Q: What does ML-r²SCAN give for trigonal Fe4Th2YSiB6 [#143]?
A: The bulk modulus B is 144 GPa.